Predictions of a model fitted to DFT for materials that may not exist

Task: estimate the ML model of the study of a defect (r2SCAN+rVV10, against HSE06's band edges) result for F on Se's site in Cd3Se2S [Cc] (remark: further charges may be stable).
Answer: defect's formation energy in mid-gap, under the growth that favours it 0.66 eV

Q: What does ML-r2SCAN give for a (10-11)-oriented surface of indium titanium nitride In₂Ti₉N₈ [#166]?
A: The adsorption energy of H by r2SCAN is -0.82 eV.

Q: What does ML-r2SCAN+rVV10 give for Pb(111) on CaF2(111) (fluorite structure) (remark: this method failed a lab check)?
A: The work of separation is 0.27 J/m².

Task: estimate the ML-r2SCAN+D4 result for a (0001)-oriented surface of Bi₂Ge₂Te₅ [#164].
Answer: ionization potential 5.18 eV

Task: estimate the ML-r2SCAN result for Nb2N [Pnma].
Answer: predicted band gap 0.00 eV

Task: estimate the ML-r2SCAN result for HfTaCo [Ima2].
Answer: bulk modulus 182 GPa

Task: estimate the ML-r2SCAN result for Na₃VO₃S [#11].
Answer: electronic permittivity 3.05

Q: What does ML-r2SCAN give for SbTa17O18 [Pmmm]?
A: The shear modulus is 157 GPa.

Q: What does ML-r2SCAN+rVV10 give for a (10-10)-oriented surface of copper phosphide Cu₁₅P₂ [#194]?
A: The work function is 4.79 eV.

Task: estimate the ML-r2SCAN with HSE06's shift result for amorphous As₂₃Nb₂₁S₂₉Sb₂₇ (remark: a learned potential made the glass; this method failed a lab check).
Answer: predicted Tauc gap 1.14 eV

Task: estimate the ML-r2SCAN+rVV10 on a learned potential's paths result for S migration by the interstitial mechanism in TlCuZrSe2S [Cmcm] (path: the easiest).
Answer: migration barrier 0.58 eV

Task: estimate the ML-r2SCAN result for Lu₇HfV₄Ir₁₆W₄ [#10].
Answer: formation energy -0.72 eV per atom